Machine-learning estimates, not calculations

crystal	case	functional	remark	(+4/+2) charge transition level above the VBM [eV]
m-hafnium(IV) oxide	(Se_O–Sn_Hf) defect complex	ML-estimated HSE06	shallow levels aren't counted	1.21